Estimates, from a fitted model

# ML-estimated band gap [eV]; ML-estimated enthalpy of formation [eV/at.]; ML-estimated Debye temperature θ_D [K]; ML-estimated highest phonon frequency [THz]
Cs1 Mo1 O6 V1 | 2.63 -2.2 268 32
Ag2 Bi4 Ge1 Se10 Si1 | 0.91 -0.32 167 11
Si3Ir2 | 0.94 -0.60 362 13
Cs1.9K0.1NaBiCl6 | 3.30 -1.8 171 8.0
O3 Rh1 Y1 | 1.83 -2.5 472 19
Nd1.94Sm0.06O3 | 4.79 -3.7 361 16
N0.2Br0.8H6PO4 | 6.24 -1.2 294 98
Cu0.97Zn0.03InTe2 | 1.00 -0.33 195 5.4
TlNb3S2O12 | 3.15 -2.1 327 34
BeAl1.96Cr0.04O4 | 6.81 -3.4 1032 27
Imma Ba2SbPO7 | 4.48 -2.8 384 32
Se5 Si2 Tl2 | 1.97 -0.53 139 15
S1 Se1 Si1 | 2.61 -0.72 187 17
Cs3Ta2GaTe11 | 0.88 -0.63 129 7.5
K1 O8 P2 Ta1 | 4.70 -2.7 343 37
Cu5 Te9 Ti1 Tl3 | 0.33 -0.28 150 7.5